{"compound": "SrLiOsO₆", "space_group": "P312", "method": "ML-DFT-r2SCAN", "hole mass [m_e]": 7.7}
{"compound": "Hf₂Mo₃C₅", "space_group": "P6̄m2", "system": "(0001) surface", "method": "ML-DFT-r2SCAN", "surface energy [J/m2]": 3.43}
{"compound": "Zr₃Co on an a-HfSiO₄ substrate", "method": "ML-DFT-r2SCAN", "remark": "a learned potential made the glass", "unrelaxed work of separation [J/m²]": 2.67}
{"compound": "ZnCu2SiAg2B2Te8", "space_group": "P-1", "system": "temperature: 300", "method": "ML-DFT-r2SCAN", "mean lattice thermal conductivity with one isotope of each element at 300 K by the Boltzmann equation in r2SCAN [W/(m K)]": 1.18}
{"compound": "AuTc on amorphous Al2O3 with 4.5 O/nm² between them", "method": "ML-DFT-r2SCAN", "remark": "a learned potential made the glass", "unrelaxed work of separation [J/m²]": 1.95}
{"compound": "BaAlInSn₃O₇", "space_group": "Fmm2", "method": "ML-DFT-HSE06", "estimated band gap [eV]": 2.38}
{"compound": "fcc Pt(111) contact on cubic InP(100)", "method": "ML-r2SCAN+rVV10 with HSE06 band edges", "remark": "this method failed a lab check", "electron barrier [eV]": 0.64}
{"compound": "ZnSi₁₆O₃₂", "space_group": "P2/m", "system": "(110) surface, from the bulk band edges", "method": "ML-DFT-HSE06", "ionization potential [eV]": 5.96}